Approximate values: calculated results with some random noise added.

Q: What is the approximate r²SCAN pair binding energy for (C_O-F_O)⁺ formed from C_O⁰ + F_O⁺ (positive means attraction) for a C–F defect pair (C_O–F_O) in alpha-Al₂O₃? A: about -0.4 eV.
In this work, the ΔE vs. main interface site (Ge site, Ge interior) for Be in place of Ge or Si at the interface of Ge on Si(111) (1.95×10¹⁴ per cm²) at the approximate r²SCAN level is about -0.3 eV.
With the approximate r2SCAN+rVV10 functional, the work of separation W_sep for a cubic Fe(100)/tetragonal Cu₂HgGeS₄(001) stack (remark: this method failed a lab check: work of separation) works out to 2.44 J m-2.
The value we adopt for the approximate HSE double donor level (2+/+) above Ev of Mn on Ga's site next to interstitial H in wurtzite GaN (P63mc) is 0.3 eV.
For the upper-bound migration barrier for 3D percolation of P migration by the interstitial mechanism in TiO2 (P42/mnm, rutile, charge +5) (remark: In r2SCAN a form with the displaced host atom further from the guest, or the host further rearranged, lies up to 0.5 eV below the lowest compact form), approximate r²SCAN yields about 2.2 eV.
Approximate HSE06 with spin–orbit coupling puts the hole barrier from InAs₀.₂₅P₀.₇₅ into In₀.₆₈₇₅Al₀.₃₁₂₅As for InAs0.25P0.75/In0.6875Al0.3125As on InP(001) at about -0.1 eV.
Within approximate PBE0, the pair binding energy for (Si_Al-Zn_Al)⁺ formed from Si_Al⁺ + Zn_Al⁰ (positive means attraction) for a Si–Zn defect pair (Si_Al–Zn_Al) in sapphire (Al₂O₃) comes to about 0.1 eV.
At the approximate r²SCAN level, the upper-bound migration barrier for 3D percolation for Pt migration by the interstitial mechanism in YOF (R-3m, rhombohedral, charge 0) is about 1.9 eV.
Going by approximate r²SCAN, the change in band lineup (Al₀.₂₅Ga₀.₇₅N minus GaN) for In in place of Al or Ga at the interface of Al0.25Ga0.75N on GaN(0001) (2.85×10¹⁴ per cm²) should be about -0.1 eV.
The approximate r2SCAN+rVV10 with HSE06 band edges number for the hole barrier from PtTeSe into PtSSe of a PtSSe/PtTeSe heterobilayer (remark: this method failed a lab check: barrier for holes) is 0.03 eV.
Applied to a Ge–Sn defect pair (Ge_In–Sn_In) in bixbyite In₂O₃ (Ia3̄), approximate HSE gives the pair binding energy for neutral pair from neutral constituents (positive means attraction) as about -0.71 eV.
If approximate r²SCAN is used for N on O's site next to Zr on La's site in hexagonal La2O3 (P-3m1), the resulting energy of the lowest-lying structure found with net charge 0 and pair distance 4.59 Å, referenced to the closest pair is about 0.38 eV.
Using approximate PBE0, we find that the pair binding energy for (W_Hf-Y_Zr)⁰ formed from W_Hf⁺ + Y_Zr⁻ (positive means attraction) for a W–Y defect pair (W_Hf–Y_Zr) in HfZrO₄ (Pc, ordered arrangement of the alloy atoms) is about -0.05 eV.
